# Surrogate-model predictions for real and hypothetical materials (not calculations)

ordered YGa0.8Al0.2 in P-421c by ML-DFT-r2SCAN -> elastic constant (C12) 52 GPa
HfZnSiAl in Pmmm by ML-DFT-r2SCAN -> elastic constant (C12) 90 GPa
Ti4F5Ni in P4/mmm by ML-DFT-r2SCAN -> elastic constant (C12) 61 GPa
Cu4Ag2GeSb21P2 in P-1 by ML-DFT-r2SCAN -> elastic constant (C12) 35 GPa